Predictions of a model fitted to DFT for possibly hypothetical materials

We ran an ML model of a dielectric-dependent hybrid + SOC on β-Al1.5In0.5O3/β-Al0.25In0.25Ga1.5O3 on β-In0.25Ga1.75O3(010) (remark: this method failed a lab check) and found that its VBO (β-Al1.5In0.5O3 relative to β-Al0.25In0.25Ga1.5O3) is -0.26 eV.